Surrogate-model predictions for materials that may not exist (not calculations)

Calculations on La1 Na1 Pb2 S4 (I4/mmm) with ML-r2SCAN and r2SCAN+rVV10 yield a lattice contribution to the static dielectric constant of 87.
With ML-r²SCAN, we obtain for CsHSO4 (P21/c) a lattice contribution to the static dielectric constant of 3.49.